Surrogate-model predictions

1. Na₂S₅(001)/InF₃(101̄4) interface: ML-r2SCAN+rVV10 work of separation 1.1 J/m²
2. ZrTe(101̄0)/ZrSi₂(001) interface: ML-r2SCAN+rVV10 work of separation 0.7 J/m²
3. MoP(101̄0)/PtSe₂(0001) interface: ML-r2SCAN+rVV10 work of separation 0.6 J/m²
4. P63/mcm Mn5Ge3(10-10) on P6/mmm SrAg5(0001): ML-r2SCAN+rVV10 work of separation 1.9 J/m²
5. Ir₃Si(001)/BaF₂(111) interface: ML-r2SCAN+rVV10 (remark: this method failed a lab check: work of separation) work of separation 0.7 J/m²
6. Ir₂Si(001)/Zr₂Si(101) interface: ML-r2SCAN+rVV10 work of separation 4.7 J/m²
7. VN(100)/SnO₂(100) interface: ML-r2SCAN+rVV10 (remark: this method failed a lab check: work of separation) work of separation 1.5 J/m²
8. LaRh(010)/Cs₂PbCl₆(110) interface: ML-r2SCAN+rVV10 (remark: this method failed a lab check: work of separation) work of separation 2.2 J/m²